non-crystalline Se0.8Te0.12As0.08 by ML-r2SCAN+D3 (remark: a learned potential made the glass) => ΔE_form 0.07 eV atom⁻¹
Fm-3m Li2Te(110)/Fm-3m ThO2(111) heterojunction, lattice match 2 by ML-r2SCAN+rVV10 with HSE06 band edges => hole barrier from Li2Te into ThO2 2.40 eV
BaW2Ga4 (I4/mmm) by ML-r2SCAN => G 58 GPa
TaO(PO4) (tantalum oxyphosphate) (Cmc2_1, #36) by ML-r2SCAN => G 60 GPa